Estimates, from a fitted model

# ML-estimated volume per atom [Å³]; ML-estimated heat of formation [eV/atom]
LiU3VMoO15, 15.4 -2.80
LiNpH2SO7, 11.8 -2.02
filled skutterudite ThP12Ru4, 15.3 -0.71